Properties predicted by machine learning (not first-principles results)

With ML-r2SCAN meta-GGA, we obtain for melt-quenched amorphous Si26Ta8.2O51.9N13.8 (remark: a learned potential made the glass) a per-atom formation energy of -2.44 eV atom⁻¹.
Calculations on a (010)-oriented surface of Zn2HfO4 in Cc, No. 9 (from the bulk band edges) with ML-HSE06 hybrid DFT yield an ionization energy of 7.47 eV.
With ML-r2SCAN meta-GGA, we obtain for a (101)-oriented surface of SrLaAgSeS2 in Pnma, No. 62 an ionization energy of 5.20 eV.
Calculations on Ti15RuN8 in Imm2, No. 44 with ML-r2SCAN meta-GGA yield an E_f of -1.43 eV atom⁻¹.
Calculations on 1L-WSe2 covered by a-Al2Si2O7 with ML-r2SCAN with hybrid band edges (remark: a learned potential made the glass; this method failed a lab check) yield an electron injection barrier of 1.73 eV.
With ML-r2SCAN meta-GGA, we obtain for a (201)-oriented surface of beta-barium hexafluorozirconate a surface energy of 0.42 J m⁻².
With ML-r2SCAN meta-GGA, we obtain for Y2Rh5Al in Pbam, No. 55 a plasma frequency ω_p of 3.36 eV.
Calculations on a (11-1)-oriented surface of Au2HgAs2 in C2/m, No. 12 with ML-RPBE yield a H adsorption energy (RPBE) of 0.31 eV.
Calculations on K3Mg3VF16 in Cm with ML-r2SCAN+U and HSE06 yield a static k value of 7.9.
With ML-r2SCAN meta-GGA, we obtain for MgSb2S4 in R-3m, No. 166 an E_f of -0.63 eV atom⁻¹.
With ML-HSE06 hybrid DFT, we obtain for Cs2NaZr6N9 in Pm, No. 6 an electronic dielectric constant of 6.22.
With ML-r2SCAN+rVV10 with HSE06 band edges, we obtain for hexagonal Ti2GaC(0001) on cubic CaO(100) (remark: this method failed a lab check) a barrier height Φ_Bn of 0.96 eV.
Calculations on GaY2N3 in C2/m, No. 12 with ML-r2SCAN meta-GGA yield a hole mass of 1.06 mₑ.
With an ML model of a dielectric-dependent hybrid+SOC, we obtain for a CaSnO3/YScO3 heterostructure (substrate: SrSnO3(001)) (remark: this method failed a lab check) a conduction band offset E_c(second layer) − E_c(first layer) of 2.66 eV.
Calculations on a (112)-oriented surface of FeNb3C4 in Pm-3m, No. 221 with ML-r2SCAN meta-GGA yield a surface energy of 1.93 J m⁻².
With ML-r2SCAN meta-GGA, we obtain for Zr2O(PO4)2 in Cmce an electronic dielectric constant of 3.32.
With ML-r2SCAN meta-GGA, we obtain for TiPtCuPd in I-4m2, No. 119 an estimated band gap of 0.00 eV.
Calculations on BaPd2P2 in I4/mmm with ML-r2SCAN meta-GGA yield a bulk resistivity at room temperature of 28.5 μΩ·cm.
Calculations on ZnPtO2 in I-42d with ML-r2SCAN+U and HSE06 yield an electronic dielectric constant of 6.05.
Calculations on a dilute Sn solute in Cu in Fm-3m with ML-r2SCAN meta-GGA yield a solution energy relative to the elemental solute of 0.53 eV.
With ML-r2SCAN with hybrid band edges, we obtain for amorphous Si0.8Pr0.2O1.9 on GaN (remark: a learned potential made the glass; this method failed a lab check; 4f levels left out) an electron injection barrier of 3.47 eV.
With ML-r2SCAN meta-GGA, we obtain for Na2In2SiSn2O10 in P21/c, No. 14 an electron effective mass m* of 0.35 mₑ.
With ML-r2SCAN meta-GGA, we obtain for Ni on β-Ga2O3(001) an interface energy of 2.15 J m⁻².
With ML-r2SCAN meta-GGA, we obtain for a Nb3V electrode on a-HfO2 (remark: a learned potential made the glass) an unrelaxed work of separation of 3.22 J m⁻².